{"formula": "P21 HfZrO4(001) [ferroelectric hafnia (100)] on P63/mmc MoTe2(0001), fit 2", "xc": "ML-r2SCAN+rVV10 with HSE06 band edges", "valence band offset Ev(film) − Ev(substrate) [eV]": -3.33}